Surrogate-model predictions

1. Fdd2 Y3Ge5(001) on P-3m1 Ti2O(01-11): surrogate r2SCAN+rVV10 work of interfacial separation 2.4 J/m^2
2. Pm-3m NiAl(110) on Pm-3m TlBr(110): surrogate r2SCAN+rVV10 (remark: this method failed a lab check: work of separation) work of interfacial separation 0.6 J/m^2
3. cubic Laves phase PrMg$_2$(111) on cubic LaRu$_2$(111): surrogate r2SCAN+rVV10 work of interfacial separation 2.5 J/m^2
4. P63mc BeO(10-10) on P4/nmm TmOI(001): surrogate r2SCAN+rVV10 work of interfacial separation 0.3 J/m^2
5. cubic Nb$_3$Sn(110) on cubic SrTiO$_3$(110): surrogate r2SCAN+rVV10 (remark: this method failed a lab check: work of separation) work of interfacial separation 2.4 J/m^2
6. Tl(0001)–LiF(110) interface: surrogate r2SCAN+rVV10 (remark: this method failed a lab check: a work of adhesion's change between two substrates) work of separation (WoS) 0.3 J/m^2
7. orthorhombic PdSe$_2$(001) on cubic NaCl(110): surrogate r2SCAN+rVV10 work of interfacial separation 0.3 J/m^2
8. trigonal La$_2$O$_3$(0001) on tetragonal NbO$_2$(100): surrogate r2SCAN+rVV10 work of interfacial separation 1.9 J/m^2
9. monoclinic CuAl(001) on tetragonal RbN$_3$(101): surrogate r2SCAN+rVV10 (remark: this method failed a lab check: work of separation) work of interfacial separation 0.7 J/m^2
10. D019 Ti$_3$Al(20$\bar{2}$1) on anti-ThCr2Si2-type Gd$_2$BiO$_2$(001): surrogate r2SCAN+rVV10 work of interfacial separation 2.9 J/m^2
11. orthorhombic PdGe(011) on orthorhombic TaVO$_5$(100): surrogate r2SCAN+rVV10 (remark: this method failed a lab check: work of separation) work of interfacial separation 0.6 J/m^2
12. B2 TmTl(110) on hexagonal Ta$_3$AlC$_2$(0001): surrogate r2SCAN+rVV10 work of interfacial separation 3.1 J/m^2
13. monoclinic Ga$_2$O$_3$(100) on rhombohedral RbYS$_2$(11$\bar{2}$0): surrogate r2SCAN+rVV10 work of interfacial separation 0.7 J/m^2
14. orthorhombic Pd$_3$Te$_2$(110) on trigonal CaZn$_2$P$_2$(0001): surrogate r2SCAN+rVV10 (remark: this method failed a lab check: work of separation) work of interfacial separation 1.2 J/m^2
15. B1 MgO(100) on tetragonal Rb$_2$CaH$_4$(001): surrogate r2SCAN+rVV10 work of interfacial separation 0.3 J/m^2
16. D019 Ti$_3$Al(0001) on NaCl-type TbAs(100): surrogate r2SCAN+rVV10 work of interfacial separation 2.4 J/m^2
17. Pbcn V2C(111) on P-3m1 HfS2(0001): surrogate r2SCAN+rVV10 (remark: this method failed a lab check: work of separation) work of interfacial separation 2 J/m^2
18. P63/mmc Cd(10-11) on P-3m1 Ta2C(10-10): surrogate r2SCAN+rVV10 work of interfacial separation 3.1 J/m^2
19. P63mc Ru7B3(10-10) on R-3m Y2C(10-14): surrogate r2SCAN+rVV10 work of interfacial separation 3.8 J/m^2
20. orthorhombic HfSi$_2$(001) on cubic HoTl(110): surrogate r2SCAN+rVV10 work of interfacial separation 2.3 J/m^2
21. tetragonal NbP(101) on WC-type ZrTe(11$\bar{2}$0): surrogate r2SCAN+rVV10 work of interfacial separation 2.3 J/m^2
22. cubic ScSb(100) on cubic VN(100): surrogate r2SCAN+rVV10 work of interfacial separation 1.2 J/m^2
23. cubic V$_3$Sn(100) on tetragonal Mo$_5$Ge$_3$(100): surrogate r2SCAN+rVV10 work of interfacial separation 4.1 J/m^2
24. P63/mmc Nb4AlC3(0001) on P6/mmm SrPd5(10-10): surrogate r2SCAN+rVV10 work of interfacial separation 4.6 J/m^2